README: all listed values are machine-learned estimates of what the stated method would give and should not be cited as calculations or measurements. Some random noise has been added.

For the binding energy of the added interstitial for the vacancy-dopant cluster TeV in Ge after capturing an interstitial Pt atom (remark: all defects neutral), the ML-HSE06 value is 3.39 eV.
Turning to the vacancy-centred GaNV cluster in elemental silicon, the ML-HSE06 total neutral-cluster binding energy amounts to about 3.87 eV.
ML-HSE06 puts the binding energy (positive if they attract) (between neutral defects) for a Zr interstitial complexed with a Ru interstitial in diamond cubic Si (Fd-3m, #227) at 0.9 eV.
In the ML-HSE06 description of an extra vanadium atom between lattice sites added to a vacancy with one Zn on neighbouring lattice sites in Si, the incremental binding energy (separate cluster and interstitial minus the combined complex, all neutral) is 3.01 eV.
The short answer is that the ML-HSE06 binding energy (energy cost of separating the pair) for neutral defects for a defect pair of a copper interstitial and a vanadium interstitial in α-Ge is 1.05 eV.
With exchange and correlation described by ML-HSE06, the pair binding energy (neutral defects, energy cost of separating the pair) for interstitial C next to interstitial Nb in zinc-blende SiGe (F-43m, an ordered alloy) is 2.0 eV.
Using ML-HSE06, we find that the sequential binding energy (energy with which the preformed neutral cluster holds one further neutral interstitial) for the complex formed when one Cr atom in an interstitial position joins a vacant site bordered by four In in substitutional positions in diamond-cubic Ge (Fd-3m) is about 1.6 eV.
Result for an extra Ru atom between lattice sites trapped by the Sb2V cluster in diamond cubic Si (Fd3̄m, #227), ML-HSE06 level, capture energy (drop in energy on adding one neutral interstitial to the neutral cluster): 2.7 eV.
Using ML-HSE06, we find that the trapping energy (energy released when the neutral cluster binds one more neutral interstitial) for a vacancy whose nearest neighbours include two Ga in diamond cubic Si (Fd-3m) with the Fe_i defect attached is 2.22 eV.
For the Si2Bi2V cluster in diamond-cubic Ge (Fd-3m), the total binding energy (fully separated minus clustered, neutral charge states throughout) at the ML-HSE06 level of theory is 2.9 eV.
